Estimated by a model fitted to DFT

monoclinic zirconium oxide, La_Zr–Sn_Zr center; surrogate HSE; pairing energy (La_Zr (q = -1) + Sn_Zr (q = 0) -> (La_Zr-Sn_Zr) (q = -1), isolated defects minus complex) 0.24 eV
alpha-tin(II) oxide [P4/nmm], F_O–Hf_Sn center; surrogate HSE; pairing energy (F_O (q = +1) + Hf_Sn (q = 0) -> (F_O-Hf_Sn) (q = +1), isolated defects minus complex) 0 eV
theta-aluminium oxide, C_Al–Ga_O center; estimated HSE (remark: shallow levels aren't counted); transition level ε(0/-2) measured from the VBM 5.25 eV
β-gallia, interstitial hafnium diffusion, doubly positive; surrogate r²SCAN; migration barrier 1.83 eV
HfSiO4 [I41/amd], Mg on Hf's site next to Ti on Hf's site; surrogate HSE; pairing energy (Mg_Hf (q = +1) + Ti_Hf (q = 0) -> (Mg_Hf-Ti_Hf) (q = +1), isolated defects minus complex) 0.19 eV
cuprite (dicopper oxide), Ge_Cu–Ge_Cu center; ML-estimated HSE; pairing energy (neutral defects, isolated defects minus complex) 0.48 eV
hafnium zirconate [Pc], Co_i–O_i center, modeled as an ordered alloy; ML-estimated HSE (remark: shallow levels aren't counted); transition level ε(+4/+3) measured from the VBM 0.73 eV
wurtzite zinc monoxide, La_Zn–N_O center; ML-predicted HSE; pairing energy (EF at the CBM, isolated defects minus complex) 0.64 eV
elemental silicon-I, K_Si–Zn_Si center; ML-predicted HSE; pairing energy (K_Si (q = +1) + Zn_Si (q = -1) -> (K_Si-Zn_Si) (q = 0), isolated defects minus complex) 2.31 eV
rhombohedral lanthanum aluminum oxide, indium-for-lanthanum substitution neighboring the vanadium interstitial; ML-estimated HSE (remark: shallow levels aren't counted); transition level ε(+2/+1) measured from the VBM 3.36 eV
2H-WS2 [P63/mmc], Ca on W's site next to Ga on W's site; surrogate HSE; pairing energy (Ca_W (q = -2) + Ga_W (q = -1) -> (Ca_W-Ga_W) (q = -3), isolated defects minus complex) -0.25 eV
ceria (cerium(IV) oxide) [Fm-3m], Mg_Ce–N_O center; ML-HSE (remark: shallow levels aren't counted); transition level ε(+3/+2) measured down from the CBM 1.86 eV
wurtzite gallium mononitride [P63mc], Sr_Ga–Cr_i center; ML-estimated HSE (remark: shallow levels aren't counted); transition level ε(+2/+1) measured from the VBM 1.17 eV
ZrSiO4 [I41/amd], C migration by the interstitial mechanism, zircon-type, charge +4; ML-estimated HSE; migration barrier 1.92 eV
diamond-cubic germanium [Fd-3m], P_Ge–Mn_i center; ML-estimated HSE; pairing energy (P_Ge (q = +1) + Mn_i (q = +1) -> (P_Ge-Mn_i) (q = +2), isolated defects minus complex) -0.15 eV
β-trisilicon tetranitride, V_N–V_N center; ML-HSE; pairing energy (V_N (q = +1) + V_N (q = +3) -> (V_N-V_N) (q = +4), isolated defects minus complex) -0.97 eV
monoclinic HfO2 [P21/c], Si on Hf's site next to interstitial Fe; surrogate HSE; pairing energy (Si_Hf (q = -2) + Fe_i (q = 0) -> (Si_Hf-Fe_i) (q = -2), isolated defects minus complex) 1.15 eV
fluorite calcium difluoride, Ag_Ca–F_Ca center; ML-HSE; pairing energy (neutral defects, isolated defects minus complex) 2.46 eV
zinc-blende cadmium(II) telluride, interstitial silicon diffusion, net charge +4; ML-estimated r²SCAN; migration barrier 1.4 eV
cubic boron monoarsenide, W_B–K_i center; ML-predicted HSE; pairing energy (neutral defects, isolated defects minus complex) 0.62 eV
sinoite (disilicon dinitride oxide), P_Si–Se_O center; ML-HSE; pairing energy (P_Si (q = -3) + Se_O (q = 0) -> (P_Si-Se_O) (q = -3), isolated defects minus complex) 1.46 eV
bixbyite indium sesquioxide [Ia-3], K_In–Ti_In center; surrogate HSE (remark: shallow levels aren't counted); transition level ε(0/-1) measured from the VBM 0.8 eV
zinc-blende SiGe [F-43m], O on Si's site next to Sn on Ge's site, an ordered alloy; surrogate HSE; pairing energy (neutral defects, isolated defects minus complex) 0.73 eV
zinc-blende ZnSe, diffusion of zinc-site germanium via zinc vacancies, doubly negative; ML-predicted r²SCAN; migration barrier 1.54 eV
rutile SnO2 [P42/mnm], Zn on Sn's site next to interstitial Li; ML-estimated HSE; pairing energy (Zn_Sn (q = -2) + Li_i (q = +1) -> (Zn_Sn-Li_i) (q = -1), isolated defects minus complex) 1.45 eV
2H-aluminium nitride, C_N–Se_N center; ML-predicted HSE (remark: shallow levels aren't counted); transition level ε(+2/+1) measured from the VBM 0.75 eV
cubic Y2O3 [Ia-3], interstitial Cu next to interstitial Mn; ML-estimated HSE; pairing energy (Cu_i (q = +1) + Mn_i (q = +1) -> (Cu_i-Mn_i) (q = +2), isolated defects minus complex) 0.15 eV
WC-type tantalum(III) nitride, diffusion of tantalum-site beryllium via tantalum vacancies; ML-r²SCAN; migration barrier 3.16 eV
BN [F-43m], C on N's site next to interstitial Li; ML-HSE; pairing energy (EF at midgap, isolated defects minus complex) 1.26 eV
2H-molybdenum(IV) sulfide, H_i–N_i center; estimated HSE; pairing energy (neutral defects, isolated defects minus complex) 2.32 eV
alpha-beryllium monoxide, Ba_Be–Nb_Be center; surrogate HSE (remark: shallow levels aren't counted); transition level ε(+1/0) measured from the VBM 6.59 eV
rutile titanium(IV) oxide, Hf_Ti–Sn_Ti center; estimated HSE; pairing energy (Hf_Ti (q = 0) + Sn_Ti (q = 0) -> (Hf_Ti-Sn_Ti) (q = 0), isolated defects minus complex) -0.12 eV